Predictions of a model fitted to DFT for possibly hypothetical materials:

ML-r2SCAN+D3 run on a-Ge₀.₃Si₀.₀₅Se₀.₆₅ (remark: a learned potential made the glass) finished: estimated electronic band gap ignoring tail states = 1.67 eV
ML-HSE06 + SOC run on interface of In₀.₆₈₇₅Al₀.₀₆₂₅Ga₀.₂₅As₀.₆₈₇₅P₀.₃₁₂₅ with InP₀.₃₁₂₅As₀.₆₈₇₅ on GaAs(001) (remark: this method failed a lab check) finished: band offset VBM(In₀.₆₈₇₅Al₀.₀₆₂₅Ga₀.₂₅As₀.₆₈₇₅P₀.₃₁₂₅) − VBM(InAs₀.₆₈₇₅P₀.₃₁₂₅) = -0.13 eV
ML-r2SCAN meta-GGA run on monoclinic BeSiB₂N₄ [Pc, monoclinic] finished: bulk modulus B0 = 306 GPa
ML-r2SCAN with HSE06's shift run on a-Ge₀.₁₄Si₀.₁₉Sb₀.₁₄Te₀.₅₃ (remark: a learned potential made the glass; this method failed a lab check) finished: estimated Eg (Tauc) = 0.79 eV
ML-HSE06 hybrid DFT run on monoclinic iron(III) fluoride(111) [P2₁/m, monoclinic], from the bulk band edges finished: IP = 11.84 eV
ML-DFT (PBEsol) run on tetragonal Na₂HgSnS₄ [I4̄, tetragonal] finished: bulk modulus B0 = 29.7 GPa
ML-r2SCAN with HSE06 band edges run on tetragonal Ba₄SrO₅ [I4/m, tetragonal], vanadium on the strontium site, at the defect's most favorable μ limit (remark: further charges may be stable) finished: ΔHf (EF = E_VBM + Eg/2) = -0.93 eV
ML-r2SCAN meta-GGA run on NbGe₂ on top of AlAs (110) finished: specific interface energy γi = 1.29 J/m²
ML-r2SCAN meta-GGA run on RhSn2 on AlGaN2(10-10) finished: specific interface energy γi = 1.91 J/m²
ML-r2SCAN meta-GGA run on cubic magnesium orthostannate [Fd3̄m, cubic] finished: ε∞ = 3.48
ML-r2SCAN+rVV10 run on V₃S (110) [I4̄2m] covered by In (101) [I4/mmm] (remark: this method failed a lab check) finished: work of separation = 1.92 J/m²
ML-r2SCAN meta-GGA run on Hf3ScAl2GaCo2 [R3m] finished: bulk modulus B0 = 130 GPa